Ho6Al2Fe14Si3Pd8 in P1, triclinic
functional: ML-r2SCAN
remark: 4f levels left out
estimated band-gap energy: 0.00 eV

RbHfPS4 in Fdd2, orthorhombic
functional: ML-r²SCAN+rVV10
estimated band-gap energy: 2.23 eV

hafnium carbide HfC in C2/c, monoclinic
functional: ML-PBEsol
estimated band-gap energy: 0.00 eV

ordered CoSn0.5Ge0.5 in P-6m2, hexagonal
functional: ML-PBEsol
estimated band-gap energy: 0.00 eV